Estimated by a model fitted to DFT

Q: What does estimated r2SCAN+rVV10 give for Cu(001)/fluorite-type BaF2(111) (remark: this method failed a lab check: a work of adhesion's change between two substrates)?
A: The work of separation is 0.52 J/m².

Q: What does estimated r2SCAN+rVV10 give for Fe(110)/Ti-terminated 211 MAX-type Ti2AlC(0001) (remark: this method has passed no lab check, and failed one on pairs that react)?
A: The work of separation is 4.76 J/m².

Q: What does estimated r2SCAN+rVV10 give for the Ho(10-10)/CaO(100) interface (remark: this method failed a lab check: work of separation)?
A: The work of separation is 1.09 J/m².

Task: estimate the estimated r2SCAN+rVV10 result for La(111)/anti-CdI2-type Nb2C(01−12) (remark: this method has passed no lab check, and failed one on pairs that react).
Answer: work of separation 2.75 J/m²

Q: What does estimated r2SCAN+rVV10 give for I4/mmm Rb2HgO2(110) on I4/mmm Ba2ZnN2(001)?
A: The work of separation is 0.7 J/m².

Q: What does estimated r2SCAN+rVV10 give for the Co2FeAl(111)/TaGe2(10-10) interface?
A: The work of separation is 4.05 J/m².

Task: estimate the estimated r2SCAN+rVV10 result for the LaS(100)/CaMg2As2(10-11) interface (remark: this method failed a lab check: work of separation).
Answer: work of separation 1.04 J/m²

Q: What does estimated r2SCAN+rVV10 give for P4/mmm TiAl(101) on Pm-3m Ca3SnO(110) (remark: this method failed a lab check: work of separation)?
A: The work of separation is 1.23 J/m².

Task: estimate the estimated r2SCAN+rVV10 result for Ir(001)/bismite-type Bi2O3(−101) (remark: this method failed a lab check: a work of adhesion's change between two substrates).
Answer: work of separation 1.61 J/m²

Task: estimate the estimated r2SCAN+rVV10 result for the CaS(100)/Bi2OS2(001) interface.
Answer: work of separation 0.82 J/m²

Q: What does estimated r2SCAN+rVV10 give for the Ir2P(111)/Ba2ZrS4(001) interface (remark: this method failed a lab check: work of separation)?
A: The work of separation is 1.37 J/m².

Task: estimate the estimated r2SCAN+rVV10 result for the V(100)/NaScO2(10-14) interface (remark: this method failed a lab check: work of separation).
Answer: work of separation 1.12 J/m²

Task: estimate the estimated r2SCAN+rVV10 result for the In(001)/Hf3AlN(001) interface.
Answer: work of separation 2.19 J/m²

Task: estimate the estimated r2SCAN+rVV10 result for the W5Si3(101)/YSi(001) interface.
Answer: work of separation 2.94 J/m²

Q: What does estimated r2SCAN+rVV10 give for the Bi(01-12)/HgPo(110) interface?
A: The work of separation is 0.78 J/m².

Task: estimate the estimated r2SCAN+rVV10 result for the NdGa2(0001)/Be(0001) interface.
Answer: work of separation 2.7 J/m²

Q: What does estimated r2SCAN+rVV10 give for the V2GaC(0001)/SiO2(001) [I-42d] interface (remark: this method failed a lab check: work of separation)?
A: The work of separation is 2.92 J/m².

Q: What does estimated r2SCAN+rVV10 give for the CaF2(111)/BaCu4S3(010) interface?
A: The work of separation is 0.4 J/m².

Q: What does estimated r2SCAN+rVV10 give for the TmIn3(110)/InBi(001) interface?
A: The work of separation is 1 J/m².

Task: estimate the estimated r2SCAN+rVV10 result for the Sb2Se3(101)/PbClF(001) interface.
Answer: work of separation 0.22 J/m²

Task: estimate the estimated r2SCAN+rVV10 result for I4/mcm Zr2Ni(110) on Pnnm OsSb2(110) (remark: this method failed a lab check: work of separation).
Answer: work of separation 3.16 J/m²

Q: What does estimated r2SCAN+rVV10 give for the Sn(101)/Mo(100) interface?
A: The work of separation is 3.92 J/m².

Q: What does estimated r2SCAN+rVV10 give for the NbTe2(10-1)/In(001) interface?
A: The work of separation is 0.68 J/m².

Task: estimate the estimated r2SCAN+rVV10 result for the PbClF(001)/MgAl2O4(100) interface.
Answer: work of separation 1.05 J/m²